Compound & Space group & Theory & Result \\
\hline
6H-perovskite Ba₃MgSb₂O₉ & - & ML-DFT-r2SCAN & ω_max 767 cm^-1 \\
AuYGeS₃ & Cmcm & ML-DFT-r2SCAN & θD 244 K \\